Learned estimates of DFT results for known or invented materials (not simulated directly)

As<sub>2</sub>Ba<sub>2</sub>P<sub>2</sub>Te<sub>9</sub> (space group #14); ML-r²SCAN; bulk modulus: 18 GPa